Surrogate-model predictions

compound; functional; remark; W_sep [J/m²]
Pm-3m TbHg(100) on Fm-3m ThGe(100); estimated r2SCAN+rVV10; -; 2.06
Fm-3m Ni(111) on F-43m ZnTe(110); estimated r2SCAN+rVV10; this method failed a lab check: work of separation; 1.56
tetragonal yttrium disilicide (103) on top of cubic lead telluride (111); estimated r2SCAN+rVV10; this method failed a lab check: work of separation; 0.51
zircon gadolinium vanadate (100) on top of trigonal calcium magnesium nitride (0001); estimated r2SCAN+rVV10; -; 1.02